compound & symmetry & method & formation enthalpy [eV/atom] \\
\hline
Li4ZnSi & P6/mmm & ML-r²SCAN & -0.2 \\
Pu$_3$Sc$_9$Mo$_{10}$W$_2$O$_{30}$ & Pnma, #62 & ML-r2SCAN+U & -2.8 \\
Nb$_5$Ag$_2$P$_2$Pd$_4$ & Fmm2, #42 & ML-r²SCAN & -0.5 \\
Sc$_2$Nb$_3$Cu$_2$O$_{12}$ & P2/c, #13 & ML-r²SCAN & -2.7 \\
MgGa$_2$C$_2$ & P-6, #174 & ML-r²SCAN & 0.1 \\
CaCo$_2$P$_2$Ni & I4/mmm, #139 & ML-r²SCAN & -0.8 \\
Mo$_2$O$_2$BrCl$_5$ & Cm, #8 & ML-r2SCAN+U & -1.2 \\
ZnSc$_2$S$_4$ & P4/mmm, #123 & ML-r²SCAN & -1.7 \\
ErTa$_3$C$_4$ & Cmmm, #65 & ML-r²SCAN & -0.7 \\
MgAl3NOF12 & R3m & ML-r2SCAN+rVV10 & -3.3 \\
Au$_4$Mg$_3$ & P4/mmm, #123 & ML-r²SCAN & -0.5 \\
Cs$_3$Na$_3$Cd$_2$I$_2$Cl$_4$F$_4$ & P1, #1 & ML-r2SCAN+rVV10 & -2.2 \\